Estimates, from a fitted model

Columns: ML-estimated Debye temperature θ_D [K]; ML-estimated volume per atom V₀ [Å³]; ML-estimated Vickers hardness H_V [gigapascals]; ML-estimated energy of formation [eV/at.]
BeGeAs₂ = 410 19.6 8.7 -0.21
Ta₀.₃₁Ti₀.₆₉ intermetallic = 197 17.6 3.16 -0.01
BiAg intermetallic = 120 25 0.73 0.03
Gd₁₁Ir₄In₉ intermetallic = 210 25 3.50 -0.70
Co₁.₂₅Ge₀.₉₇Sb₀.₀₃ = 397 12.9 7.4 -0.20
Hg₁.₉₂Sn₀.₀₈Os₂O₇ (mercury tin osmium oxide) = 265 12.9 6.0 -1.0
SmSi3Rh = 386 17.1 5.9 -0.8
Y₀.₉₃Ca₀.₀₇CrO₃ (yttrium calcium chromium oxide) = 608 10.9 13.9 -3.2
LaCoAl₅ intermetallic = 473 18.4 5.5 -0.46
YGe2Pd = 302 18.9 3.72 -0.8
Mo3Si3Tc2 = 448 13.9 11.9 -0.44
NdMn₂Sb₂ (neodymium manganese antimonide) = 231 25 2.58 -0.61
TaAlCu2 = 302 14.0 5.1 -0.19
Yb₆Re₂₃ intermetallic = 237 17.0 7.3 -0.10
NiCl₂O₆ = 310 13.4 2.49 -0.31
SbInS₃ = 218 23 1.22 -0.50
Co₁.₃₂Fe₀.₆₈CrGa intermetallic = 404 12.0 4.94 -0.15
Ca₃Sn₇B₂ (calcium tin boride) = 234 24 2.97 -0.36
Yb₂ZrAg₂Ge₃ (ytterbium zirconium silver germanide) = 253 19.9 3.68 -0.65
C₂.₇Ca₀.₃Te₄ = 147 27 1.69 0.36
Ti₃Ni₇ intermetallic = 436 12.2 5.4 -0.38
trigonal YbMn₂As₂ (ytterbium manganese arsenide) (P-3m1) = 268 21 4.17 -0.8
EuFe₂As₁.₂P₀.₈ = 273 17.5 4.59 -0.78
CeNi₄As (cerium nickel arsenide) = 334 14.4 5.6 -0.57
Zn2Fe2Ge4O13 = 482 11.3 8.5 -1.8
EuSn₂Ir₂ intermetallic = 188 21 4.87 -0.60
monoclinic NbTe₃O (C2/m) = 188 24 2.76 -0.8
Ga4Fe = 373 16.4 4.88 -0.17
Zr₅Ge₄C₃ = 437 15.8 5.8 -0.8
HgTe₃CuIn = 163 31 1.26 -0.27
CrCoC2N3F5 = 317 13.9 3.38 -1.3
hexagonal W₂AlC (tungsten aluminum carbide) (P6₃/mmc) = 395 12.8 6.7 -0.14